{"formula": "LiPmTe2", "sg": "R-3m", "xc": "ML-DD-r²SCANH with spin-orbit coupling", "remark": "4f levels left out", "predicted E_gap [eV]": 1.54}
{"formula": "NiCo5Ga7", "sg": "Imm2", "xc": "ML-DFT (r2SCAN)", "predicted E_gap [eV]": 0.00}
{"formula": "Sc3BC3", "sg": "P4/mmm", "case": "(100) surface", "xc": "ML-DFT (r2SCAN)", "surface energy [J m-2]": 1.65}
{"formula": "Ca4LaO(BO3)3", "sg": "Cm", "case": "calcium-site nickel (Ni_{Ca})", "xc": "ML-hybrid DFT (HSE06)", "remark": "further charges may be stable", "transition level ε(-/0) measured from the VBM [eV]": 4.14}